Estimates, from a fitted model

Columns: ML-estimated average atomic volume [Å³]; ML-estimated coefficient of linear thermal expansion [10⁻⁶/K]
Cu2Pd = 12.80 14.5
Cs2Ga2In2O7 = 16.43 11.2
orthorhombic Ba2CuSb3 (Fddd, no. 70) = 32.6 15.4
B6Cl13Co6H11Hg2 = 16.16 24.2
Ba2CaLaMn2O12Ru2 = 12.64 10.5
SbRu3 = 15.10 9.7
CdGe4Ho4Mo2 = 20.4 10.5
DyHf2Ir2 = 20.1 7.3
AgGaS4Sn = 23.5 8.2
AuBr9V9 = 22.1 24.4
C2CaF4K6O4 = 17.18 27.7
AlF8Sb = 13.12 18.5
CaHoCuNiBi2 = 22.9 14.6
Al1.4Zn0.8In0.7Ag0.1Te4 = 31.3 9.1
Pd0.9405S0.0495Te0.4Bi0.61 = 21.7 15.3
K3P4S16Y3 = 24.7 18.9
Ag2La3Si7 = 20.6 12.1
F6SSbTe6 = 24.1 24.5
Na2Zn3Ge2S8 = 22.2 12.9
Ba3Si2Bi6O16 = 16.12 11.9
O3RbSe = 18.13 44.1
In0.6Ga0.4N = 13.68 4.5
BaGe2Nd2 = 30.5 12.4
Mg4Sb3 = 26.5 20.8
Cs3Ge2Br7 = 37.8 33.2
FKMo4O5 = 13.09 13.8
CuF12K3Ru = 15.15 29.2
Ag4Ge3Te9 = 28.3 15.6
Dy3NiO16RbV4 = 14.20 6.9
Co8Ge12La21Sn7 = 25.7 12.4
CaCl7NaZn2 = 24.8 23.5
monoclinic BaO9P2SrV (P2_1/c, no. 14) = 13.45 10.4